These calculated values have been blurred a little, so none is exact

With approximate HSE06, we obtain for La on the Hf sublattice in the first coordination shell of interstitial Li in baddeleyite-type HfO2 a ε(+1/0) measured down from the conduction band edge of 4.72 eV. Calculations on the nearest-neighbour configuration of a vacant As site and the In vacancy in CuAu-I ordered InGaAs2 (an ordered alloy) with approximate HSE06 (remark: v_In can rearrange into a lower defect) yield a stabilization energy of the pair in v_As(+1) + v_In(-1) → v_As–v_In(0) of 1.62 eV.